Estimated by a model fitted to DFT

1. 2H-AlN, (Ge_Al–Si_N) defect complex: ML-predicted hybrid DFT (HSE06) (remark: shallow levels aren't counted) (+1/0) defect level above the top of the valence band 1.77 eV